Estimates from a network trained on simulations.

When the interface between ScNi<sub>2</sub> and AlN(0001) is calculated with ML-r²SCAN with HSE06 band edges (remark: this method failed a lab check), the n-type Schottky barrier height is 3.08 eV.

When the ZnS<sub>1−x</sub>Te<sub>x</sub> (x = 0.75)/In<sub>0.375</sub>Al<sub>0.625</sub>As<sub>0.6875</sub>P<sub>0.3125</sub> heterojunction on Ge(110) is calculated with ML-HSE06 + spin-orbit coupling (remark: this method failed a lab check), the VBO (ZnS<sub>0.25</sub>Te<sub>0.75</sub> relative to In<sub>0.375</sub>Al<sub>0.625</sub>As<sub>0.6875</sub>P<sub>0.3125</sub>) is 0.31 eV.